Estimates, from a fitted model

In BaC3, ML-estimated elastic constant C33 is 64 GPa.
In LiPd2Al, ML-estimated average atomic volume is 13.28 Å³.
In AlCuPO5, ML-estimated average atomic volume is 11.70 Å³.
In Nd3Er12Hf2Ga4Co2, ML-estimated enthalpy of formation is -0.39 eV per atom.
In Cd0.9Zn0.1As2, ML-estimated static dielectric constant is 17.5.
In Li2STe4O14, ML-estimated enthalpy of formation is -1.40 eV per atom.
In KOBr, ML-estimated maximum zone-centre phonon frequency is 21 THz.
In CdHOF, ML-estimated enthalpy of formation is -1.70 eV per atom.
In Be2Fe6S2O17, ML-estimated polycrystalline shear modulus is 47.2 GPa.
In CuRh2Se3.83Te0.17, ML-estimated Debye θ is 210 kelvins.
In Ti3IrNi, ML-estimated Young's modulus is 423 GPa.
In Cs4Mn0.98Ru0.02S4HO0.5, ML-estimated fundamental band gap is 0.91 electron volts.
In Dy2Ga4Ti3, ML-estimated average atomic volume is 18.85 Å³.
In Rb2VF7, ML-estimated fundamental band gap is 3.57 electron volts.
In LuOs2As2, ML-estimated φ is 5.84 electron-volts.
In V0.0752Fe0.8648O, ML-estimated enthalpy of formation is -1.57 eV per atom.